Within an ML model of a dielectric-dependent hybrid with spin–orbit coupling, the β-(Al$_{0.125}$Ga$_{0.875}$)$_{2}$O$_{3}$/β-Al$_{0.5}$In$_{0.5}$GaO$_{3}$ heterojunction, pseudomorphic on β-Ga$_{2}$O$_{3}$(010) (remark: this method failed a lab check) is found to have an electron barrier from the first layer into the second of -0.36 eV.

Within an ML model of a dielectric-dependent hybrid with spin–orbit coupling, the β-(Al$_{0.75}$In$_{0.25}$)$_{2}$O$_{3}$/β-(Al$_{0.25}$Ga$_{0.75}$)$_{2}$O$_{3}$ heterojunction, pseudomorphic on β-Al$_{0.25}$Ga$_{1.75}$O$_{3}$(010) (remark: this method failed a lab check) is found to have an electron barrier from the first layer into the second of -0.29 eV.

β-In0.25Ga1.75O3/β-Al1.5In0.5O3 on β-Al0.25In0.25Ga1.5O3(010) was studied in an ML model of a dielectric-dependent hybrid with spin–orbit coupling (remark: this method failed a lab check), where its electron barrier from the first layer into the second equals 1.04 eV.

Within an ML model of a dielectric-dependent hybrid with spin–orbit coupling, BaTiO3/NaSbO3 on SrTiO3(001) (remark: this method failed a lab check) is found to have an electron barrier from the first layer into the second of -1.00 eV.

Within an ML model of a dielectric-dependent hybrid with spin–orbit coupling, KTaO3/NaSbO3 on SrTiO3(001) (remark: this method failed a lab check) is found to have an electron barrier from the first layer into the second of -1.04 eV.

the β-AlIn$_{0.5}$Ga$_{0.5}$O$_{3}$/β-(In$_{0.125}$Ga$_{0.875}$)$_{2}$O$_{3}$ heterojunction, pseudomorphic on β-Al$_{0.75}$Ga$_{1.25}$O$_{3}$(010) was studied in an ML model of a dielectric-dependent hybrid with spin–orbit coupling (remark: this method failed a lab check), where its electron barrier from the first layer into the second equals -0.24 eV.

the β-Al$_{0.75}$In$_{0.5}$Ga$_{0.75}$O$_{3}$/β-Ga$_{2}$O$_{3}$ heterojunction, pseudomorphic on β-Al$_{0.5}$Ga$_{1.5}$O$_{3}$(010) was studied in an ML model of a dielectric-dependent hybrid with spin–orbit coupling (remark: this method failed a lab check), where its electron barrier from the first layer into the second equals 0.09 eV.

Within an ML model of a dielectric-dependent hybrid with spin–orbit coupling, the β-(In$_{0.25}$Ga$_{0.75}$)$_{2}$O$_{3}$/β-Al$_{0.5}$In$_{0.5}$GaO$_{3}$ heterojunction, pseudomorphic on β-In$_{0.5}$Ga$_{1.5}$O$_{3}$(001) (remark: this method failed a lab check) is found to have an electron barrier from the first layer into the second of 0.27 eV.

Within an ML model of a dielectric-dependent hybrid with spin–orbit coupling, the La$_{0.5}$Bi$_{0.5}$Al$_{0.5}$Sc$_{0.5}$O$_{3}$/KTa$_{0.5}$Sb$_{0.5}$O$_{3}$ heterojunction, pseudomorphic on K$_{0.5}$Ag$_{0.5}$NbO$_{3}$(001) (remark: this method failed a lab check) is found to have an electron barrier from the first layer into the second of 0.11 eV.

the β-(Al$_{0.625}$Ga$_{0.375}$)$_{2}$O$_{3}$/β-(Al$_{0.375}$Ga$_{0.625}$)$_{2}$O$_{3}$ heterojunction, pseudomorphic on β-AlGaO$_{3}$(010) was studied in an ML model of a dielectric-dependent hybrid with spin–orbit coupling (remark: this method failed a lab check), where its electron barrier from the first layer into the second equals -0.55 eV.

Within an ML model of a dielectric-dependent hybrid with spin–orbit coupling, the LaScO$_{3}$/Na$_{0.5}$Ag$_{0.5}$Nb$_{0.25}$Sb$_{0.75}$O$_{3}$ heterojunction, pseudomorphic on SrTiO$_{3}$(001) (remark: this method failed a lab check) is found to have an electron barrier from the first layer into the second of -3.20 eV.

the β-(In$_{0.25}$Ga$_{0.75}$)$_{2}$O$_{3}$/β-(Al$_{0.375}$Ga$_{0.625}$)$_{2}$O$_{3}$ heterojunction, pseudomorphic on β-Ga$_{2}$O$_{3}$(001) was studied in an ML model of a dielectric-dependent hybrid with spin–orbit coupling (remark: this method failed a lab check), where its electron barrier from the first layer into the second equals 0.96 eV.

Within an ML model of a dielectric-dependent hybrid with spin–orbit coupling, the BaTiO$_{3}$/La$_{0.5}$Bi$_{0.5}$ScO$_{3}$ heterojunction, pseudomorphic on SrTiO$_{3}$(001) (remark: this method failed a lab check) is found to have an electron barrier from the first layer into the second of 1.29 eV.

Within an ML model of a dielectric-dependent hybrid with spin–orbit coupling, Sr0.5Pb0.5Sn0.5Ti0.5O3/PbHf0.25Ti0.75O3 on PbHfO3(001) (remark: this method failed a lab check) is found to have an electron barrier from the first layer into the second of -0.98 eV.

the PbTiO$_{3}$/NaNbO$_{3}$ heterojunction, pseudomorphic on K$_{0.5}$Ag$_{0.5}$Nb$_{0.75}$Sb$_{0.25}$O$_{3}$(001) was studied in an ML model of a dielectric-dependent hybrid with spin–orbit coupling (remark: this method failed a lab check), where its electron barrier from the first layer into the second equals -0.23 eV.

SrZr0.75Sn0.25O3/LaBiO3 on SrTiO3(001) was studied in an ML model of a dielectric-dependent hybrid with spin–orbit coupling (remark: this method failed a lab check), where its electron barrier from the first layer into the second equals -1.57 eV.

Within an ML model of a dielectric-dependent hybrid with spin–orbit coupling, the SrGeO₃/BiSc₀.₇₅Al₀.₂₅O₃ heterojunction (substrate: K₀.₅Ag₀.₅NbO₃(001)) (remark: this method failed a lab check) is found to have an electron barrier from the first layer into the second of 2.09 eV.

Within an ML model of a dielectric-dependent hybrid with spin–orbit coupling, β-Al0.5In0.25Ga1.25O3/β-Al1.25Ga0.75O3 on β-Al0.25In0.25Ga1.5O3(010) (remark: this method failed a lab check) is found to have an electron barrier from the first layer into the second of 1.01 eV.

Within an ML model of a dielectric-dependent hybrid with spin–orbit coupling, the BaTiO$_{3}$/La$_{0.5}$Bi$_{0.5}$GaO$_{3}$ heterojunction, pseudomorphic on KSbO$_{3}$(001) (remark: this method failed a lab check) is found to have an electron barrier from the first layer into the second of 1.40 eV.

the Ca$_{0.5}$Pb$_{0.5}$ZrO$_{3}$/Ba$_{0.5}$Sr$_{0.5}$Zr$_{0.75}$Hf$_{0.25}$O$_{3}$ heterojunction, pseudomorphic on SrHfO$_{3}$(001) was studied in an ML model of a dielectric-dependent hybrid with spin–orbit coupling (remark: this method failed a lab check), where its electron barrier from the first layer into the second equals -0.14 eV.

the PbTiO$_{3}$/PbSn$_{0.5}$Ti$_{0.5}$O$_{3}$ heterojunction, pseudomorphic on K$_{0.5}$Na$_{0.5}$NbO$_{3}$(001) was studied in an ML model of a dielectric-dependent hybrid with spin–orbit coupling (remark: this method failed a lab check), where its electron barrier from the first layer into the second equals 0.54 eV.

the β-(Al$_{0.625}$Ga$_{0.375}$)$_{2}$O$_{3}$/β-Al$_{1.25}$In$_{0.5}$Ga$_{0.25}$O$_{3}$ heterojunction, pseudomorphic on β-Al$_{0.75}$In$_{0.25}$GaO$_{3}$(−201) was studied in an ML model of a dielectric-dependent hybrid with spin–orbit coupling (remark: this method failed a lab check), where its electron barrier from the first layer into the second equals -0.38 eV.

Within an ML model of a dielectric-dependent hybrid with spin–orbit coupling, the LaScO$_{3}$/BaTiO$_{3}$ heterojunction, pseudomorphic on LaSc$_{0.25}$In$_{0.75}$O$_{3}$(001) (remark: this method failed a lab check) is found to have an electron barrier from the first layer into the second of -2.75 eV.

Within an ML model of a dielectric-dependent hybrid with spin–orbit coupling, the K$_{0.5}$Ag$_{0.5}$Ta$_{0.75}$Nb$_{0.25}$O$_{3}$/PbZrO$_{3}$ heterojunction, pseudomorphic on LaSc$_{0.75}$In$_{0.25}$O$_{3}$(001) (remark: this method failed a lab check) is found to have an electron barrier from the first layer into the second of 0.80 eV.